Estimates for ideal, clean interfaces

1. orthorhombic Fe3C(010)/tetragonal SrMoO4(101) stack: estimated r2SCAN+rVV10 (remark: this method failed a lab check: work of separation) ideal work of separation 0.9 J/m2
2. Cmcm Zr3AlN(010) on R-3c Ga2O3(10-11): estimated r2SCAN+rVV10 (remark: this method failed a lab check: work of separation) ideal work of separation 3.8 J/m2
3. P43212 SiO2(001) on P4/nmm BiOCl(001): estimated r2SCAN+rVV10 ideal work of separation 1 J/m2
4. rock-salt InTe(110)/tetragonal Ti5Te4(110) stack: estimated r2SCAN+rVV10 ideal work of separation 0.6 J/m2
5. AuCu3-type TmIn3(100)/half-Heusler YPtSb(100) stack: estimated r2SCAN+rVV10 (remark: this method failed a lab check: work of separation) ideal work of separation 2.2 J/m2
6. hexagonal Pm(0001)/scheelite-type CaZnF4(101) stack: estimated r2SCAN+rVV10 (remark: this method failed a lab check: work of separation) ideal work of separation 1.9 J/m2
7. hexagonal Ti(10-11)/cubic Yb(100) stack: estimated r2SCAN+rVV10 ideal work of separation 2.2 J/m2
8. α-V2C(110)/orthorhombic ScAlO3(100) stack: estimated r2SCAN+rVV10 (remark: this method failed a lab check: work of separation) ideal work of separation 2.9 J/m2
9. cubic CoGa(110)/B2 YAg(111) stack: estimated r2SCAN+rVV10 ideal work of separation 2.5 J/m2
10. Fm-3m Co2MnSi(110) on P-3m1 MgBr2(0001): estimated r2SCAN+rVV10 (remark: this method failed a lab check: work of separation) ideal work of separation 0.3 J/m2
11. rhombohedral Ti2O3(0001)/hexagonal NiAs(10-10) stack: estimated r2SCAN+rVV10 ideal work of separation 1.8 J/m2
12. P4/mcc NbTe4(100) on Fm-3m Mg2Ge(110): estimated r2SCAN+rVV10 (remark: this method failed a lab check: work of separation) ideal work of separation 0.9 J/m2
13. α-V3S(110)/orthorhombic KAs(001) stack: estimated r2SCAN+rVV10 (remark: this method failed a lab check: work of separation) ideal work of separation 0.6 J/m2
14. β-Mn-type Mo3Al2C(100)/tetragonal PtS(101) stack: estimated r2SCAN+rVV10 (remark: this method failed a lab check: work of separation) ideal work of separation 2.9 J/m2
15. rock-salt ThSe(100)/tetragonal V8N(100) stack: estimated r2SCAN+rVV10 ideal work of separation 2.5 J/m2
16. hexagonal Ti2GaC(0001)/monoclinic HfZrO4(001) [ferroelectric hafnia (100)] stack: estimated r2SCAN+rVV10 (remark: this method failed a lab check: work of separation) ideal work of separation 3.3 J/m2
17. P-62m Pd2Si(10-10) on F-43m ZnSe(110): estimated r2SCAN+rVV10 (remark: this method failed a lab check: work of separation) ideal work of separation 1 J/m2
18. trigonal IrGe4(0001)/fcc Ag(111) stack: estimated r2SCAN+rVV10 ideal work of separation 1.8 J/m2
19. tetragonal ZrSiS(001)/D03 Fe3Si(100) stack: estimated r2SCAN+rVV10 ideal work of separation 2 J/m2
20. rock-salt LaBi(100)/cubic TaN(100) stack: estimated r2SCAN+rVV10 ideal work of separation 1.2 J/m2
21. fcc Au(111)/tetragonal Cu2ZnSiTe4(001) stack: estimated r2SCAN+rVV10 (remark: this method failed a lab check: work of separation) ideal work of separation 1 J/m2
22. layered antiperovskite Na4OI2(001)/rhombohedral SrCeN2(10-14) stack: estimated r2SCAN+rVV10 ideal work of separation 0.4 J/m2
23. rhombohedral Ca2AsI(10-14)/zinc-blende ZnTe(100) stack: estimated r2SCAN+rVV10 ideal work of separation 0.9 J/m2
24. P21/m Bi2In4S9(001) on Fd-3m La2Hf2O7(110): estimated r2SCAN+rVV10 ideal work of separation 0.9 J/m2